Values estimated by a neural network for possibly hypothetical materials.

Task: estimate the ML-r2SCAN+rVV10 result for a TaSe2 contact to BiOCl monolayer.
Answer: unrelaxed W_sep 0.22 J/m2

Task: estimate the ML-r2SCAN+rVV10 result for a Td-MoTe2 contact to Sb2Te3 monolayer.
Answer: unrelaxed W_sep 0.27 J/m2

Task: estimate the ML-r2SCAN+rVV10 result for a Co(10-10) contact to α-In2Se3 monolayer (tetrahedral In down).
Answer: unrelaxed W_sep 3.02 J/m2

Task: estimate the ML-r2SCAN+rVV10 result for an Au(100) contact to Bi2Se3 monolayer.
Answer: unrelaxed W_sep 0.76 J/m2